Machine-learning estimates for known or invented materials (not calculations).

InSnTe2 (R-3m) by ML-r²SCAN → largest principal plasma frequency 4.76 eV
ZnSe0.5Te0.5/In0.5Ga0.5P heterostructure, strained to InP (001) by ML-HSE06+SOC → estimated Eg(second layer) 1.40 eV
SrAu3Al2 (Cmcm) by ML-r²SCAN → minimum unscreened plasma energy over polarizations 3.42 eV
yttrium cobaltite (Pm-3m) by ML-r2SCAN+SOC → spin-splitting energy ΔE (CB) 0.0 meV